* rhombohedral RbHoO2(10-14)/tetragonal BaTiO3(210): ML-r2SCAN+rVV10 (remark: this method failed a lab check) work of separation 1.51 J/m²
* AgY2TeS in P4332, no. 212: ML-r²SCAN predicted band gap 0.00 eV